Machine-learning estimates, not calculations

estimated r²SCAN+rVV10 run on titanium nitride (001)/ruthenium diboride-type ruthenium diboride (210) (remark: this method has passed no lab check, and failed one on pairs that react) finished: ideal work of separation = 1.85 J/m2
estimated r²SCAN+rVV10 run on lanthanum(110) (Fm-3m)/Ti2GaN(0001) (P6_3/mmc) finished: ideal work of separation = 2.72 J/m2
estimated r²SCAN+rVV10 run on Os(0001) on ZnWO4(010) (wolframite structure) (remark: this method failed a lab check: a work of adhesion's change between two substrates) finished: ideal work of separation = 1.25 J/m2
estimated r²SCAN+rVV10 run on chromium aluminum carbide (0001) (P6_3/mmc)/Pt2B(0001) (P6_3/mmc) finished: ideal work of separation = 5.28 J/m2